README: all listed values are machine-learned estimates of what the stated method would give and should not be cited as calculations or measurements. Some random noise has been added.

In ML-estimated r2SCAN, the best-site segregation energy (interface minus semiconductor interior) associated with the amorphous TiO2/Si(001) interface with S substituting for Si (remark: an idealized interface; a learned potential made the glass) is -2.8 eV.
ML-estimated r2SCAN predicts the best-site segregation energy (interface minus semiconductor interior) for a single Cu interstitial placed at the Pt2Ga3-on-Si(111) interface (remark: an idealized interface) to be -1.04 eV.
The segregation energy (energy change on moving the dopant from inside the semiconductor to its most stable interface site) that ML-estimated r2SCAN assigns to one H atom in an interstitial position where Sn (white tin) meets Si(111) (remark: an idealized interface) is -1.4 eV.
In this work, the dopant segregation energy for the FeGe/Ge(110) interface with an interstitial Li atom (remark: an idealized interface) at the ML-estimated r2SCAN level is -0.8 eV.
